Rough figures, taken from calculations and perturbed at random

At the approximate HSE06 level, the first-neighbour pair formed by Mg occupying one C site and substitutional Si on the C site in diamond (C) shows a +1/0 ionization level above the VBM of -0.29 eV.
According to approximate HSE06, interstitially diffusing In in the +1 charge state in zinc-blende ZnTe (remark: The lowest form's or the saddle's largest moves, in the smaller cell and then in HSE06, add up to over 0.8 Å, so HSE06's value is less sure) has a migration barrier (in all three dimensions) of 0.92 eV.
According to approximate HSE06, a vacancy on the Al sublattice and the Zn-on-Al substitution side by side in α-Al2O3 (remark: Zn_Al–v_Al can rearrange into a lower defect; v_Al can rearrange into a lower defect) has an energy gain upon Zn_Al(-1) + v_Al(-2) → Zn_Al–v_Al(-3) of 0 eV.
According to approximate HSE06, a vacancy on the Ca site beside a vacant Ca site in fluorite CaF2 (remark: the host may rearrange around v_Ca–v_Ca(0); the host may rearrange around v_Ca(0)) has a complex binding energy for total charge 0 of 1.3 eV.